Estimates, from a fitted model

ML-estimated fundamental gap [electron-volts]:
SrTaV2NO7 | 2.2
H₄PRbS₆Sr | 3.7
Ag1.443Cu0.507ZnGe0.37Si0.64Se4 (Pmn21) | 1.8
Ne₀.₉₅Pm₀.₀₅ | 15.1
CsNaTe | 2.8
B3Ni10Br3O13 | 3.2
K₂AgAs₀.₇Sb₀.₃ | 1.3
Cs₄Hf₃Te₁₄ | 1.0
Ti₀.₈₂Fe₁.₁₈O₃ (R-3, rhombohedral) | 1.3
Ag₃AlGa₇Li₆Sb₁₁ | 0.80
Ag₂BeSiTe₄ | 1.8
EuNaNdS₃ | 2.0
RbTiBr₀.₀₃Cl₅.₉₇ | 2.2
Ag₂F₂HfO₆Se₂ | 3.2
Sm₀.₉₄EuGd₀.₀₆CuS₃ | 1.8
Er(NdSe2)3 | 1.5
Ti0.6Sn0.4O2 | 3.3
P₄Rb₃S₁₆Y₃ | 3.1
Cs2AgBiBr4.41I1.59 | 2.2
Mg₂Na₂O₁₂S₃ | 7.9
K₂Mg₃Se₄ | 3.6
Mg₂SiTe₄ | 1.7
O₉Ta₂Zn₄ | 4.3
SrYAgTe3 | 1.5